Machine-learning estimates, not calculations

formula  functional  remark  ideal work of separation [J/m2]
Ag(111) with a TiAlN₂(110) [rock salt (100)] overlayer  estimated r2SCAN+rVV10  -  1.26
Im-3m Mo(111) on P63/m Si3N4(10-10)  estimated r2SCAN+rVV10  this method failed a lab check: work of separation  3.13
Mg(101̄1) with a PdCu₃(110) overlayer  estimated r2SCAN+rVV10  -  2.84
YB₄(001) with a FeNi(001) overlayer  estimated r2SCAN+rVV10  -  4.46